the AlGaN (Al fraction 0.1875)/InGaN (In fraction 0.0625) heterojunction, strained to GaN (10−10) was studied in ML-HSE06+SOC (remark: this method failed a lab check), where its conduction band step from the first layer to the second layer equals -0.3 eV.
Within ML-HSE06+SOC, the InAlP (In fraction 0.6875)/Al0.375Ga0.625P0.5Sb0.5 heterojunction, strained to Si0.5Ge0.5 (001) (remark: this method failed a lab check) is found to have a conduction band step from the first layer to the second layer of 0.0 eV.
Within ML-HSE06+SOC, CdSe0.3125Te0.6875/In0.75Al0.25As0.375Sb0.625 on MgSe0.25Te0.75(110) (remark: this method failed a lab check) is found to have a conduction band step from the first layer to the second layer of -0.2 eV.
Within ML-HSE06+SOC, InP/In0.0625Al0.9375As on In0.125Al0.875As(001) (remark: this method failed a lab check) is found to have a conduction band step from the first layer to the second layer of 0.4 eV.
InAs0.75P0.25/AlAs on InP(001) was studied in ML-HSE06+SOC (remark: this method failed a lab check), where its conduction band step from the first layer to the second layer equals 0.7 eV.
the GaAsP (P fraction 0.125)/AlAs heterojunction, strained to Si (110) was studied in ML-HSE06+SOC (remark: this method failed a lab check), where its conduction band step from the first layer to the second layer equals -0.4 eV.
the InGaAs (In fraction 0.375)/Al0.625Ga0.375As0.75Sb0.25 heterojunction, strained to Ge (001) was studied in ML-HSE06+SOC (remark: this method failed a lab check), where its conduction band step from the first layer to the second layer equals 0.6 eV.
Al0.25Ga0.75As/Si on Ge(001) was studied in ML-HSE06+SOC (remark: this method failed a lab check), where its conduction band step from the first layer to the second layer equals -0.8 eV.
Within ML-HSE06+SOC, In0.5Ga0.5As0.4375P0.5625/In0.25Al0.75As on In0.375Al0.625As(001) (remark: this method failed a lab check) is found to have a conduction band step from the first layer to the second layer of 0.5 eV.
GaAs0.125Sb0.875/AlSb on Al0.375Ga0.625Sb(001) was studied in ML-HSE06+SOC (remark: this method failed a lab check), where its conduction band step from the first layer to the second layer equals 0.7 eV.
the InAs/InAlP (In fraction 0.875) heterojunction, strained to GaAs (001) was studied in ML-HSE06+SOC (remark: this method failed a lab check), where its conduction band step from the first layer to the second layer equals 0.7 eV.
the ZnTe/InAlP (In fraction 0.25) heterojunction, strained to GaSb (001) was studied in ML-HSE06+SOC (remark: this method failed a lab check), where its conduction band step from the first layer to the second layer equals -0.9 eV.